ML-DFT-r2SCAN predicts that a-GeSbTeSe (atomic ratio Ge:Sb:Te:Se = 29:7:39:25) (remark: a learned potential made the glass) has a zero-frequency dielectric constant of 21.0.

ML-DFT-r2SCAN predicts that a-Zn–W–Y–Ga–O (17.7 at.% Zn, 8.5 at.% W, 8.1 at.% Y, 4.2 at.% Ga and 61.5 at.% O) (remark: a learned potential made the glass) has a zero-frequency dielectric constant of 14.7.

ML-DFT-r2SCAN predicts that amorphous Ti86Nb11V3 oxide (remark: a learned potential made the glass) has a zero-frequency dielectric constant of 31.7.

ML-DFT-r2SCAN gives amorphous In47Ge38Sn15 oxide (remark: a learned potential made the glass) a zero-frequency dielectric constant of 12.9.